Properties predicted by machine learning for real and hypothetical materials:

According to ML-r2SCAN+rVV10, a TbAsO4(100)/BaZrO3(110) junction (remark: this method failed a lab check) has a work of separation of 1.79 J/m².

At the ML-HSE06 level, Tm on Cd's site in CsCdSb [P4/nmm] (remark: further charges may be stable; 4f levels left out) shows a transition level above valence band (0/-1) of 0.76 eV.

At the ML-r2SCAN level, amorphous Al-P-B-O-N (cation ratio Al:P:B = 76:14:10, N/(N+O) = 0.5) (remark: a learned potential made the glass) shows a static dielectric constant of 8.7.

According to ML-r2SCAN, tetragonal AgLa4Sc [No. 123] has a shear modulus of 18.3 GPa.

According to ML-r2SCAN with HSE06's shift, amorphous Si0.42Lu0.3Sr0.28Ox (remark: a learned potential made the glass; this method failed a lab check) has an estimated Tauc gap of 5.84 eV.

At the ML-r2SCAN with HSE06's shift level, amorphous Ta61Ti34Bi5 oxide (remark: a learned potential made the glass; this method failed a lab check) shows an estimated Tauc gap of 4.26 eV.

According to an ML model of a dielectric-dependent hybrid+SOC, the interface of KxNa1−xNbO3 (x = 0.5) with La0.5Bi0.5Al0.25Lu0.75O3, pseudomorphic on PrScO3(001) (remark: this method failed a lab check) has an electron barrier from the first layer into the second of 1.71 eV.

According to an ML model of a dielectric-dependent hybrid+SOC, the interface of YxBi1−xInO3 (x = 0.5) with PbZrxGe1−xO3 (x = 0.5), pseudomorphic on CaTiO3(001) (remark: this method failed a lab check) has a hole barrier from the first layer into the second of 0.25 eV.

At the ML-HSE06 level, a (211)-oriented surface of cubic lanthanum zirconate [No. 227] (from the bulk band edges) shows an ionization potential of 6.11 eV.

According to ML-HSE06, a (010)-oriented surface of monoclinic Ag2MgO4Si [No. 7] (from the bulk band edges) has an ionization potential of 6.78 eV.

At the ML-r2SCAN level, a (0001)-oriented surface of trigonal As2GeO6 [No. 162] shows an ionization potential of 6.57 eV.

At the ML-PBEsol level, tetragonal MoO7SiSn3 [No. 123] shows a resistivity at 300 K of 39.1 μΩ cm.

According to ML-r2SCAN+rVV10, amorphous Sb68S32 (remark: a learned potential made the glass) has a density of 5.20 g/cm³.

At the ML-r2SCAN+U level, CrSiF6 [P-1] shows an estimated band gap of 2.07 eV.

At the ML-r2SCAN level, amorphous Sr47La28Sb25 oxide (remark: a learned potential made the glass) shows a formation energy of -2.88 eV/atom.

According to an ML model of a learned potential, amorphous Ge–Si–Te–Se (27 at.% Ge, 3 at.% Si, 8 at.% Te and 62 at.% Se) has a density of 4.02 g/cm³.